Machine-learning estimates for known or invented materials (not simulated directly)

ML-r2SCAN gives a neutral Rh-site vacancy in Pr₂ZnRh (Pm3̄m) (remark: 4f moments left out) a ΔM_tot per vacancy of 0.00 μ_B. ML-r2SCAN predicts that a neutral Y-site vacancy in Y₄PdGe₃As₂ (R3̄m) has a ΔM_tot per vacancy of 0.00 μ_B. ML-r2SCAN gives a neutral S-site vacancy in KInSnS₃ (P3m1) a ΔM_tot per vacancy of 0.00 μ_B. ML-r2SCAN predicts that a neutral Te-site vacancy in GeMo₆Te₈ (R3̄) has a ΔM_tot per vacancy of 0.00 μ_B. ML-r2SCAN+rVV10 gives a neutral Se-site vacancy in Ca₄BiSe₂ (Cmcm) a ΔM_tot per vacancy of 0.00 μ_B. ML-r2SCAN+rVV10 gives a neutral Ag-site vacancy in Ag₂BeS₂ (P2₁/c) a ΔM_tot per vacancy of 0.00 μ_B. ML-r2SCAN+rVV10 predicts that a neutral Cu-site vacancy in Y₂CuSe₄ (P2₁) has a ΔM_tot per vacancy of 0.00 μ_B. ML-r2SCAN predicts that a neutral C vacancy in Nb3VC4 (R-3m) has a ΔM_tot per vacancy of 0.01 μ_B. ML-r2SCAN+rVV10 predicts that a neutral Se-site vacancy in CaYSbSe₄ (P2/m) has a ΔM_tot per vacancy of 0.00 μ_B. ML-r2SCAN predicts that a neutral O vacancy in Nd3ScAl4O12 (Pm) (remark: 4f moments left out) has a ΔM_tot per vacancy of 0.00 μ_B. ML-r2SCAN gives a neutral Cu vacancy in Cu2HgSiTe3Se (Cm) a ΔM_tot per vacancy of 0.00 μ_B. ML-r2SCAN gives a neutral S vacancy in AgEuSbS3 (P21/c) a ΔM_tot per vacancy of -0.10 μ_B.